Estimates, from a fitted model

# ML-estimated elastic constant C12 [GPa]; ML-estimated shear modulus [gigapascals]; ML-estimated incompressibility [GPa]; ML-estimated coefficient of linear thermal expansion [10⁻⁶/K]
V0.8Cr0.2: 127 46.9 170 8.3
Ce0.96Eu0.04O1.95: 109 81 200 11.3
CuW2ClF13: 11.7 10.9 18 22.7
DyB2Pt2N (I4/mmm): 182 92 230 8.2
Ga0.9Pt0.1: 46.5 34.9 80 17.4
Fe0.58Mn0.42: 101 73 120 13.2
Tb3Al3PdGe2: 60 55 90 12.9
Sb2Te1.47Se1.53: 23.0 17.7 41 16.3
Al2Fe3O24Si3Zn12: 109 45.1 140 6.3
CuPd2F10: 27.4 17.2 33 18.2
Er2Cs3HgBr10: 10.8 7.9 16 29.7
LiV0.4Al0.095La0.005Co0.5O2: 71 48.7 100 13.4
Sb0.92P0.08: 27.3 22.7 41 12.9
MnSn: 34.2 42.3 62 18.6
CsZnF3 (Pm-3m): 48.3 33.9 67 17.8
MnS2O4: 37.7 21.5 41 13.4